ML estimates for known or invented materials (not simulated directly)

According to ML-HSE06 with spin–orbit coupling, the InAlP (56.25% In)–SiGe (68.75% Ge) heterointerface on a (001) Si substrate (remark: this method failed a lab check) has a hole barrier from the first layer into the second of -0.92 eV.

At the ML-DFT-HSE06 level, Cu3Ni2F8 [C2/m] shows a predicted band gap of 0.04 eV.